About these data: all values are estimated by a machine-learned model of the named method and are neither calculated nor measured. Some random noise has been added.

The surrogate r²SCAN+rVV10 prediction for the interfacial work of separation (both surfaces relaxed, impurity retained by the one that binds it more strongly) of Sn(100) in contact with MoO2(010) across an interface containing C at an areal density of 5.6 nm^-2 (remark: this method has passed no lab check, and failed one on pairs that react) is 0.91 J/m².
The surrogate r2SCAN prediction for the solute segregation energy (energy with the dopant at its preferred interface site less that with it in the semiconductor) of Ti at an interstitial site at the Si(100) face beneath a layer of LaSn3 (remark: an idealized interface) is -2.0 eV.
The value we adopt for the surrogate r2SCAN interfacial work of separation of the Pb(111)/baddeleyite-type ZrO2(-111) junction incorporating S at a coverage of 1.42 ML (remark: not checked against measurements) is 0.09 J/m².
Surrogate HSE06 | Zr on Ge's site next to interstitial Nb in diamond-cubic Ge (Fd-3m) | binding energy (positive if they attract) (between neutral defects) | about 1.6 eV
Going by surrogate r2SCAN, the segregation energy (energy change on moving the dopant from inside the semiconductor to its most stable interface site) for S on the Si sublattice where YPd3 meets Si(100) (remark: an idealized interface) should be -2.3 eV.
Surrogate r2SCAN | the Er3Si5/Si(110) interface with one W atom in an interstitial position (remark: an idealized interface) | dopant segregation energy (positive if the dopant prefers the semiconductor interior to every interface site) | about -2.7 eV
The value we adopt for the surrogate HSE06 stepwise interstitial binding energy of the complex formed when Ti at an interstitial site joins a dopant-vacancy complex of composition S4V in Ge (remark: all defects neutral) is 2.5 eV.
With surrogate r2SCAN, the segregation energy for the CuAl (relaxed from COD 9017528)/Si(100) interface with one Cr atom in an interstitial position (remark: an idealized interface) is about -1.3 eV.
The surrogate HSE06 prediction for the association energy (neutral pair from neutral constituents, > 0 is attractive) of C on O's site next to interstitial Na in monoclinic HfO2 (P21/c) is about 3.36 eV.
The pairing energy (isolated neutral defects minus neutral pair, positive if bound) obtained with surrogate HSE06 for the nearest-neighbour configuration of one Se atom in place of a host Mo atom and one Mo atom adsorbed on the sheet in MoTe2 monolayer is 2.5 eV.
Q: What is the surrogate r2SCAN dopant segregation energy for interstitial Cr where MoN meets Si(110) (remark: an idealized interface)? A: about -1.0 eV.
